Crystal, Symmetry, Functional, Estimated band gap [eV]
V4SbSe8, F-43m, ML-HSE06, 0.00
silver gallium selenide, I-42d, ML-HSE06, 1.43
Cs7RbBe7Ag8F32, P2_1/m, ML-HSE06, 2.33
CuAuS, Pc, ML-HSE06, 1.42
Li5PbBi5ZnCl24, I-4, ML-HSE06, 4.43
Ba3Mn7O10, Pmmm, ML-HSE06, 2.21
Na2CuP4O12, C2/c, ML-HSE06, 4.59
CsKSn2Sb2, P3m1, ML-HSE06, 0.65